Surrogate-model predictions

Crystal	Method	Work of interfacial separation [J/m²]
RuAl(110) on top of LaCu2(10-11)	estimated r2SCAN+rVV10	3.1
Ga(100) on top of Ag3Sn(001)	estimated r2SCAN+rVV10	1.3